{"formula": "Pb4LuP3O13", "sg": "R3m", "xc": "ML-DFT (r2SCAN)", "predicted energy gap [eV]": 4.0}
{"formula": "CoNiN3", "sg": "R3c", "xc": "ML-r²SCAN+U", "formation energy from the elements [eV atom⁻¹]": 0.2}
{"formula": "trigonal PtSe₂(0001)/orthorhombic YF₃(111)", "xc": "ML-r²SCAN+rVV10 with HSE06 band edges", "remark": "this method failed a lab check", "Schottky barrier height for electrons [eV]": 4.9}
{"formula": "In0.1875Al0.625Ga0.1875Sb/Al0.125Ga0.875Sb on GaSb(001)", "xc": "ML-HSE06 + SOC", "remark": "this method failed a lab check", "valence band lineup (In₀.₁₈₇₅Al₀.₆₂₅Ga₀.₁₈₇₅Sb measured from Al₀.₁₂₅Ga₀.₈₇₅Sb) [eV]": -0.2}
{"formula": "In₀.₇₅Ga₀.₂₅As₀.₄₃₇₅P₀.₅₆₂₅/CdSe₀.₃₇₅S₀.₆₂₅ heterojunction on GaSb(001)", "xc": "ML-HSE06 + SOC", "remark": "this method failed a lab check", "valence band lineup (In₀.₇₅Ga₀.₂₅As₀.₄₃₇₅P₀.₅₆₂₅ measured from CdS₀.₆₂₅Se₀.₃₇₅) [eV]": 0.9}
{"formula": "GaVO₄(011) slab", "sg": "C222₁, no. 20", "xc": "ML-DFT (r2SCAN)", "ionization potential [eV]": 8.3}
{"formula": "melt-quenched amorphous Mg₀.₅₅Si₀.₃₇Ta₀.₀₈O₁.₄₉", "xc": "an ML model of a learned potential", "ρ [g/cm3]": 3.3}
{"formula": "Cu₂O(SeO₄)", "sg": "C2/c, no. 15", "xc": "ML-DFT (r2SCAN)", "remark": "without LO-TO splitting", "highest phonon wavenumber at q = 0 (without LO–TO splitting) [cm^-1]": 866}
{"formula": "ZnAl₂SnSb₄(001) slab", "sg": "P-42m, no. 111", "xc": "ML-r²SCAN+rVV10", "ionization potential [eV]": 4.8}
{"formula": "GaSb/In₀.₁₈₇₅Al₀.₈₁₂₅As₀.₂₅Sb₀.₇₅ heterojunction on InAs(001)", "xc": "ML-HSE06 + SOC", "remark": "this method failed a lab check", "conduction band lineup (In₀.₁₈₇₅Al₀.₈₁₂₅As₀.₂₅Sb₀.₇₅ measured from GaSb) [eV]": 0.4}
{"formula": "β-In0.25Ga1.75O3/β-Al1.5Ga0.5O3 on β-Al0.75Ga1.25O3(010)", "xc": "an ML model of a dielectric-dependent hybrid + SOC", "remark": "this method failed a lab check", "conduction band lineup (β-Al₁.₅Ga₀.₅O₃ measured from β-In₀.₂₅Ga₁.₇₅O₃) [eV]": 1.8}
{"formula": "Mg₂ZrO₄", "sg": "Imma, no. 74", "case": "neutral O vacancy, oxygen-rich environment", "xc": "ML-r²SCAN+U", "energy of formation [eV]": 7.1}
{"formula": "Sn(BF4)2", "sg": "C2/m", "xc": "ML-r²SCAN+rVV10", "hole effective mass m_p* [m_e]": 4}
{"formula": "ZnHfF₆", "sg": "R3m, no. 160", "xc": "ML-DFT (r2SCAN)", "isotope-pure κ_ph at T = 300 K, averaged over directions (BTE, r2SCAN) [W/mK]": 2.3}
{"formula": "Sc(0001) coating on zircon-type ScPO₄(100)", "xc": "ML-r²SCAN+rVV10", "remark": "this method failed a lab check", "work of separation W_sep [J/m^2]": 1.5}
{"formula": "In₃GaSb₄", "sg": "P-43m, no. 215", "case": "antisite Sb on the Ga sublattice", "xc": "ML-DD-RSH-CAM", "remark": "further charges may be stable", "ε(1+/0) − E_v [eV]": 0.5}
{"formula": "CaTi₂Sb₂(103) slab", "sg": "I4/mmm, no. 139", "xc": "ML-DFT (r2SCAN)", "work function Φ [eV]": 3.8}
{"formula": "TbMg₄TlTe₅O₃", "sg": "I-4, no. 82", "xc": "ML-HSE06+D3", "remark": "4f levels left out", "predicted energy gap [eV]": 0.5}
{"formula": "CuAl₅O₈", "sg": "F-43m, no. 216", "xc": "ML-r²SCAN+U", "hole effective mass m_p* [m_e]": 8}
{"formula": "monoclinic Nb₂O₅(111)/monoclinic V₂O₅(001) junction", "xc": "ML-r²SCAN+rVV10 with HSE06 band edges", "valence band lineup (Nb₂O₅ measured from V₂O₅) [eV]": 1.5}
{"formula": "ZrTi₂As", "sg": "Cmcm, no. 63", "case": "neutral As vacancy, arsenic-rich environment", "xc": "ML-DFT (r2SCAN)", "energy of formation [eV]": 5.0}
{"formula": "2L-TaC₄O₄F(H₂O)₂", "xc": "ML-r²SCAN+rVV10", "remark": "this method failed a lab check", "ideal work of separation [J/m^2]": 0.38}
{"formula": "ScMn2Ni5", "sg": "I4/mmm", "xc": "ML-DFT (r2SCAN)", "modulus of rigidity (G) [GPa]": 79}
{"formula": "PdSbS", "sg": "P2₁3, no. 198", "xc": "ML-DFT (r2SCAN)", "remark": "without LO-TO splitting", "highest phonon wavenumber at q = 0 (without LO–TO splitting) [cm^-1]": 289}
{"formula": "Si₃₆H₃₀As₂N₂O₄Pd", "sg": "P-1, no. 2", "xc": "ML-r²SCAN+rVV10", "predicted energy gap [eV]": 1.5}
{"formula": "Tb4P2Te3", "sg": "P-421c", "case": "(001) surface, from the bulk band edges", "xc": "ML-r²SCAN+rVV10", "remark": "4f levels left out", "ionization potential [eV]": 5.2}
{"formula": "Ba₇Au₂N₂", "sg": "C2/m, no. 12", "xc": "ML-DFT (r2SCAN)", "remark": "without LO-TO splitting", "highest phonon wavenumber at q = 0 (without LO–TO splitting) [cm^-1]": 323}
{"formula": "amorphous Ga10As9Te69Se12", "xc": "ML-r²SCAN+rVV10", "remark": "a learned potential made the glass", "Young's modulus [GPa]": 20}
{"formula": "Sr₁₄As₁₁N₆(010) slab", "sg": "Pmmn, no. 59", "xc": "ML-r²SCAN+rVV10", "E_surf [J/m^2]": 0.8}
{"formula": "CsBiZnO₃", "sg": "Cmcm, no. 63", "xc": "ML-DFT (r2SCAN)", "hole effective mass m_p* [m_e]": 2.2}
{"formula": "Y₃Co₂Te₂", "sg": "P-3m1, no. 164", "xc": "ML-r²SCAN+rVV10", "K_0 [GPa]": 70}
{"formula": "Zn(0001) coating on M′-fergusonite-type YTaO₄(−111)", "xc": "ML-r²SCAN+rVV10 with HSE06 band edges", "Schottky barrier height for electrons [eV]": 1.5}